Crystal  Symmetry  Theory  Electronic dielectric constant
Na3Al2(PO4)3  Ia-3d  ML-DFT-HSE06  2.58
CdInMg5NaO8  P-1  ML-r2SCANh  3.37
S12Sc6SiZn  Pmm2  ML-DFT-r2SCAN  6.56
CoNi3O16RuS4  Imma  ML-DFT-HSE06  3.24
ordered Sr1.5Ca0.5NbInO6  P-1  ML-r2SCAN and HSE06  4.08
AlH8Na4Rb  P4/n  ML-r2SCAN and r2SCAN+rVV10  2.84
Nb2SbAs3S16  R32  ML-DFT-HSE06  5.52
BP2H34C24S  C2/c  ML-DFT-HSE06  2.81